Estimates, from a fitted model

# ML-estimated lattice constant a [Å]
Mg0.9Co0.1Fe2O4 (#227) | 8.7
Fm-3m DyTaTe4 | 6.8
MoTe0.38Se1.62 (#194) | 3.31
GdPd2.7Pt0.3B0.44 (#221) | 5.28
Fd-3m Mn0.1Fe0.9Al2O4 | 8.2
R3c EuC2F2O2 | 9.4
P4/nmm LaSe0.02S0.98F | 4.06
NiPRh (#189) | 4.97